ML-DFT-r2SCAN gives InZrMg2 (P4/nmm, no. 129) a bulk modulus K of 60 GPa.

ML-DFT-r2SCAN predicts that Ga2Zn16Mn3Sc9Sr4 (P4/mmm, no. 123) has a shear elastic modulus of 37.8 GPa.

ML-r²SCAN+rVV10 gives SnSr4BaO7 (P6_3mc, no. 186) a predicted band-gap energy of 3.19 eV.

ML-r²SCAN and r²SCAN+rVV10 predicts that AuAsSe4 (P-1, no. 2) has an optical dielectric constant of 7.93.

ML-DFT-r2SCAN predicts that NaSr3HBrF3 (Pmmn, no. 59) has a shear elastic modulus of 19.2 GPa.

ML-r²SCAN+U predicts that Co2RbO4 (Imma, no. 74) has an enthalpy of formation of -1.22 eV/atom.

ML-r²SCAN+D3 predicts that amorphous As36Se41S23 (remark: a learned potential made the glass) has an energy of formation of -0.02 eV/atom.

ML-DFT-r2SCAN predicts that the Ir3Lu/amorphous Al2O3 interface (remark: a learned potential made the glass; this method failed a lab check) has an effective work function (EWF) of 4.07 eV.

ML-DFT-r2SCAN gives amorphous Co–W–B–P (55 at.% Co, 8 at.% W, 4 at.% B and 33 at.% P) (remark: a learned potential made the glass; the modulus is about 15% above a fully relaxed glass's) a Young's modulus of 179 GPa.

ML-r²SCAN+rVV10 predicts that Cu (111) bonded to Ta-terminated TaB2 (0001) (remark: this method failed a lab check) has a work of separation W_sep of 4.43 J m-2.

ML-r²SCAN+rVV10 predicts that MoCu4O5 (I4, no. 79) has an effective hole mass of 4.0 m0.

ML-DFT-HSE06 gives Sn2MgSe4 (C2, no. 5) an optical dielectric constant of 7.52.

ML-r²SCAN+rVV10 gives amorphous Ge–As–Se (8 at.% Ge, 52 at.% As and 40 at.% Se) (remark: a learned potential made the glass) a Young's modulus of 18.6 GPa.

ML-DFT-r2SCAN predicts that Hf2N2Se (P-3m1, no. 164) has an optical dielectric constant of 8.6.

ML-r²SCAN+rVV10 with HSE06 band edges gives Tl (0001) bonded to YTaO4 (−111) a Schottky barrier Φn of 1.28 eV.

ML-DFT-r2SCAN gives a (1 0 0) slab of Zn12Mg (I4/mmm, no. 139) a C adsorption energy (r2SCAN) of 3.40 eV.

ML-r²SCAN+rVV10 with HSE06 band edges predicts that Au (001) bonded to TiO2-terminated SrTiO3 (001) has a Schottky barrier Φn of 0.68 eV.

ML-DFT-r2SCAN gives amorphous Zr–Co–Ni–Ta (76 at.% Zr, 11 at.% Co, 7 at.% Ni and 6 at.% Ta) (remark: a learned potential made the glass) a mass density (ρ) of 7.35 g/cm3.

ML-DFT-r2SCAN predicts that amorphous Mg–Si–Te–Se (17 at.% Mg, 18 at.% Si, 34 at.% Te and 31 at.% Se) (remark: a learned potential made the glass) has a static dielectric constant ε0 of 10.4.

ML-DFT-r2SCAN predicts that a (0 0 1) slab of Cr3Se4 (C2/m, no. 12) has a work function Φ of 5.04 eV.

ML-DFT-r2SCAN gives WMg3N3 (Cmcm, no. 63) an ωp of 2.48 eV.

ML-DFT-r2SCAN predicts that Ga6Yb7Y3O24 (I4_132, no. 214) has a shear elastic modulus of 74 GPa.

ML-r²SCAN+rVV10 with HSE06 band edges predicts that S on the Ni site in NiZn4S5 (C2, no. 5) (remark: further charges may be stable) has a transition level ε(0/-1) measured from the VBM of 1.62 eV.

ML-r²SCAN with HSE06 band edges gives an ErZn12/Ge (001) Schottky contact (remark: this method failed a lab check; 4f levels left out) a Schottky barrier Φn of 0.42 eV.